Machine-learning estimates, not calculations

## CuAu-type InGaAs<sub>2</sub>, B-H pair (B<sub>Ga</sub>–H<sub>i</sub>), long-range-ordered alloy
ML-predicted HSE06 results
binding energy (positive if they attract) (between neutral defects): 0.35 eV

## m-HfO<sub>2</sub>, F-Cu pair (F<sub>O</sub>–Cu<sub>i</sub>)
surrogate HSE06 results
binding energy (positive if they attract) (F_O(+1) + Cu_i(-1) → F_O–Cu_i(0)): 0.63 eV

## wurtzite AlN, Mn-Zr pair (Mn<sub>Al</sub>–Zr<sub>Al</sub>)
ML-predicted HSE06 results
binding energy (positive if they attract) (between neutral defects): 3.06 eV

## InGaZnO<sub>4</sub> in #10, Ti-F pair (Ti<sub>Ga</sub>–F<sub>i</sub>), long-range-ordered alloy
ML-predicted HSE06 results
binding energy (positive if they attract) (Ti_Ga(+1) + F_i(-1) → Ti_Ga–F_i(0)): 0.64 eV

## α-SnO in #129, Ba-Y pair (Ba<sub>Sn</sub>–Y<sub>Sn</sub>)
ML-estimated HSE06 results
binding energy (positive if they attract) (between neutral defects): 0 eV

## 4H-SiC in P63mc, Ti on Si's site next to interstitial C
ML-estimated HSE06 results
binding energy (positive if they attract) (Ti_Si(0) + C_i(+1) → Ti_Si–C_i(+1)): 0.96 eV

## α-quartz GeO<sub>2</sub> in #152, Co-Ni pair (Co<sub>i</sub>–Ni<sub>i</sub>)
ML-HSE06 results
binding energy (positive if they attract) (between neutral defects): 0.48 eV

## rutile TiO2 in P42/mnm, Al on Ti's site next to Lu on Ti's site
surrogate HSE06 results
binding energy (positive if they attract) (between neutral defects): 0.7 eV

## cubic ZnTe, Lu-O pair (Lu<sub>Zn</sub>–O<sub>i</sub>)
ML-estimated HSE06 results
binding energy (positive if they attract) (Lu_Zn(-1) + O_i(0) → Lu_Zn–O_i(-1)): 0.35 eV

## B4 ZnO, Mn-S pair (Mn<sub>Zn</sub>–S<sub>O</sub>)
estimated HSE06 results
binding energy (positive if they attract) (Mn_Zn(+1) + S_O(0) → Mn_Zn–S_O(+1)): 0.3 eV

## α-Ge, Cr-P pair (Cr<sub>Ge</sub>–P<sub>Ge</sub>)
ML-predicted HSE06 results
binding energy (positive if they attract) (between neutral defects): 0.25 eV

## zinc-blende SiGe in F-43m, interstitial Co next to interstitial O, an ordered alloy
surrogate HSE06 results
binding energy (positive if they attract) (between neutral defects): 0.37 eV

## corundum (Al<sub>2</sub>O<sub>3</sub>), H-N pair (H<sub>i</sub>–N<sub>i</sub>)
ML-predicted HSE06 results
binding energy (positive if they attract) (H_i(+1) + N_i(0) → H_i–N_i(+1)): 0.68 eV

## HfZrO<sub>4</sub> in #7, Ag-Al pair (Ag<sub>Zr</sub>–Al<sub>Hf</sub>), long-range-ordered alloy
estimated HSE06 results
binding energy (positive if they attract) (Ag_Zr(0) + Al_Hf(0) → Ag_Zr–Al_Hf(0)): 1.27 eV

## diamond (C), O-N pair (O<sub>C</sub>–N<sub>i</sub>)
surrogate HSE06 results
binding energy (positive if they attract) (between neutral defects): 4.41 eV

## wurtzite GaN in #186, Li-vacancy pair (Li<sub>Ga</sub>–V<sub>Ga</sub>)
ML-HSE06 results
binding energy (positive if they attract) (Li_Ga(-2) + v_Ga(-1) → Li_Ga–v_Ga(-3)): -0.49 eV